Approximate values: calculated results with some random noise added.

The approximate r2SCAN meta-GGA value of the segregation energy at the most favorable site for As solute in Pt at 700 K is -1.35 eV.
Approximate r2SCAN meta-GGA puts the (+1/+2) CTL above the VBM for the F_N–V_Ga pair in alpha-gallium nitride at -0.07 eV.
With approximate r2SCAN meta-GGA, the segregation free energy at grain boundaries (ΔF_seg) for Ca solute in Au at 900 K is -0.3 eV.
Checked the approximate HSE06 hybrid DFT migration barrier in the (0 0 1) plane for Ru interstitial migration in tungsten disulfide (P6₃/mmc, No. 194, bulk 2H, q=0, unpaired electrons: 2) and got about 0.72 eV.
For the (+3/+4) CTL below the CBM of the N_O–N_O pair in polar orthorhombic hafnia (Pca2₁, No. 29) (remark: N_O–N_O(+4) may not be converged), approximate HSE06 hybrid DFT yields 4.3 eV.
We report the approximate HSE06 hybrid DFT metastable (-1/0) CTL below the CBM for the Zr_In–V_In pair in bixbyite indium(III) oxide (Ia3̄, No. 206) as about 0.99 eV.
The approximate HSE06 hybrid DFT number for the (0/+1) CTL above the VBM of the Ga_Si–Oᵢ pair in 4H-silicon carbide is about 0.2 eV.
